Surrogate-model predictions

Calculations on diffusion of interstitial I in 3C-SiC (+3 charge state) with ML-DFT (r2SCAN) yield a migration barrier of 3.74 eV.